- orthorhombic Al5Sn5B6 in Pmmm: ML-DFT-r2SCAN plasma energy ħω_p 5.65 eV
- orthorhombic CuZnGaS3 in F222, Pr substituting for Cu, in the growth that favours it most: ML-r2SCAN+rVV10 with HSE06 band edges (remark: further charges may be stable) formation energy with the Fermi level at midgap 3.21 eV
- cubic Zr3As(1 1 0) slab in Pm-3n: ML-DFT-r2SCAN work function Φ 3.43 eV
- non-crystalline ZrO2–TiO2–HfO2–Nb2O5 (58.5 mol% ZrO2, 24.6 mol% TiO2, 14.4 mol% HfO2, 2.6 mol% Nb2O5): ML-r2SCAN+rVV10 (remark: a learned potential made the glass) mass density 5.72 g/cm3
- non-crystalline La2O3–TiO2–Nb2O5 (37.2 mol% La2O3, 54 mol% TiO2, 8.8 mol% Nb2O5): ML-r2SCAN+rVV10 (remark: a learned potential made the glass) mass density 5.37 g/cm3
- NiAl (110) on an ilmenite-structured MgTiO3 (0001) substrate: ML-r2SCAN+rVV10 with HSE06 band edges Schottky barrier Φ_n 1.34 eV
- rhombohedral HfTi4TlGaN3(01-12) slab in R3m: ML-DFT-r2SCAN E_surf 1.52 J m⁻²
- monoclinic Na2HgGeSe4 in C2: ML-r2SCAN+rVV10 estimated energy gap 1.60 eV
- monoclinic NbV7Si4Ir4 in Cm: ML-DFT-r2SCAN shear modulus G 115 GPa
- β-Al0.25Ga1.75O3/β-Ga2O3 on β-Al0.5In0.25Ga1.25O3(001): an ML model of a dielectric-dependent hybrid + spin-orbit coupling (remark: this method failed a lab check) valence-band edge of the first layer above that of the second layer 0.00 eV
- orthorhombic ScMnSi2 in Pmmn: ML-r2SCAN+rVV10 shear modulus G 82 GPa
- triclinic Ca7Mg14Al4B2N20 in P1: ML-DFT-r2SCAN bulk modulus B_0 118 GPa